formula & symmetry & theory & absorptive part of the interband relative permittivity at 1.5 eV \\
\hline
AuPPd2Sr & #129 & ML-DFT-r2SCAN & 17.1 \\
CrGa3Pt2Sc3 & #189 & ML-DFT-r2SCAN & 25.0 \\
CHf3 & #63 & ML-DFT-r2SCAN & 19.7 \\
CoGaIn7Pd7Sr6 & #71 & ML-DFT-r2SCAN & 20.4 \\
Rh4RuSn & #123 & ML-DFT-r2SCAN & 46.9 \\
ZrTi2Ta & P4/mmm & ML-DFT-r2SCAN & 24.9 \\
B6Mn13Tb3 & #81 & ML-DFT-r2SCAN & 27.3 \\
BiLu2O2 & #36 & ML-DFT-r2SCAN & 0.591 \\
AgCaGeY & #216 & ML-DFT-r2SCAN & 14.5 \\
Fe2PaY2 & #15 & ML-DFT-r2SCAN & 28.0 \\
SiNi6SbRu4C & R3m & ML-DFT-r2SCAN & 36.0 \\
Ga2Y3Zn & #123 & ML-DFT-r2SCAN & 36.7 \\
Cu4Mg2Pd3Ta & #65 & ML-DFT-r2SCAN & 28.7 \\
Al4Ca2Fe3Pt & #115 & ML-DFT-r2SCAN & 26.0 \\
Au2IrZr & #139 & ML-DFT-r2SCAN & 15.9 \\
Ga14InSnTm4Zr4 & #160 & ML-DFT-r2SCAN & 31.1 \\
Bi3Ni2P4Sb3 & #166 & ML-DFT-r2SCAN & 40.4 \\
La2Mg8Pt4Si6Ti & #115 & ML-DFT-r2SCAN & 19.2 \\
Fe3Mg3MoRh6Te2 & #148 & ML-DFT-r2SCAN & 30.3 \\
AuIn3MgPdSr4 & #6 & ML-DFT-r2SCAN & 21.5 \\
Fe4Ni2P5Zr2 & #143 & ML-DFT-r2SCAN & 25.3 \\
Ca2CuGe3Mn4 & #115 & ML-DFT-r2SCAN & 18.5 \\
CoGa4Pd9Pt6 & #164 & ML-DFT-r2SCAN & 29.8 \\
Sr2MgSi2 & Immm & ML-DFT-r2SCAN & 11.4 \\